Ca₄OF₆ (space group P4₂/nmc, No. 137) by ML-r²SCAN → highest zone-center longitudinal optical phonon frequency 532 cm-1
MoGe₃P₅ (space group P2/c, No. 13) by ML-r²SCAN → highest zone-center longitudinal optical phonon frequency 431 cm-1
Sr4CaAg5P5 (space group P-3m1) by ML-r²SCAN → highest zone-center longitudinal optical phonon frequency 295 cm-1
Cs2MnO4 (space group Pnma) by ML-r2SCAN+U → highest zone-center longitudinal optical phonon frequency 930 cm-1
Li₂CsBSe₃ (space group Pnma, No. 62) by ML-r²SCAN → highest zone-center longitudinal optical phonon frequency 797 cm-1
Bi₂AgLuS₂O₃ (space group P1, No. 1) by ML-r²SCAN → highest zone-center longitudinal optical phonon frequency 595 cm-1
ScBiP₂O₈ (space group I4̄m2, No. 119) by ML-r²SCAN → highest zone-center longitudinal optical phonon frequency 1162 cm-1
Cu₄Mn₃TiNd₆Tb₂O₂₄ (space group P1, No. 1) by ML-r2SCAN+U → highest zone-center longitudinal optical phonon frequency 722 cm-1
Cu₂Ba₂SeOF₂ (space group P4mm, No. 99) by ML-r²SCAN → highest zone-center longitudinal optical phonon frequency 472 cm-1
NaSb3(PO4)6 (space group R3) by ML-r²SCAN → highest zone-center longitudinal optical phonon frequency 1285 cm-1
MgTi₂O₅ (magnesium dititanate) (space group P1̄, No. 2) by ML-r²SCAN → highest zone-center longitudinal optical phonon frequency 876 cm-1
KLiO (space group Cmce) by ML-r²SCAN → highest zone-center longitudinal optical phonon frequency 714 cm-1
Ba2Sr7Y6O18 (space group I4/mmm) by ML-r²SCAN → highest zone-center longitudinal optical phonon frequency 643 cm-1
Sc₄CoO₇ (space group P1, No. 1) by ML-r2SCAN+U → highest zone-center longitudinal optical phonon frequency 705 cm-1
Zn₂Cd₃TeSe₄ (space group Imm2, No. 44) by ML-r2SCAN+rVV10 → highest zone-center longitudinal optical phonon frequency 229 cm-1
TlCsCl₄ (space group I4₁/a, No. 88) by ML-r2SCAN+rVV10 → highest zone-center longitudinal optical phonon frequency 308 cm-1
NbOI₃ (niobium(V) oxytriiodide) (space group P4̄2₁m, No. 113) by ML-r2SCAN+rVV10 → highest zone-center longitudinal optical phonon frequency 708 cm-1
Ag₅YSr₂S₆ (space group C2/m, No. 12) by ML-r²SCAN → highest zone-center longitudinal optical phonon frequency 330 cm-1
Ru₂ZnTe₅ (space group Imm2, No. 44) by ML-r2SCAN+rVV10 → highest zone-center longitudinal optical phonon frequency 260 cm-1
MgSiAs2 (space group I-42d) by ML-r²SCAN → highest zone-center longitudinal optical phonon frequency 416 cm-1
Sc₂HgS₄ (space group Cmcm, No. 63) by ML-r2SCAN+rVV10 → highest zone-center longitudinal optical phonon frequency 392 cm-1
Nb₇Rb₇TeS₄₂ (space group Cmc2₁, No. 36) by ML-r2SCAN+rVV10 → highest zone-center longitudinal optical phonon frequency 512 cm-1
Ag2TiGeSe4 (space group I-42m) by ML-r²SCAN → highest zone-center longitudinal optical phonon frequency 306 cm-1
YInO₃ (yttrium indate) (space group R3̄, No. 148) by ML-r²SCAN → highest zone-center longitudinal optical phonon frequency 621 cm-1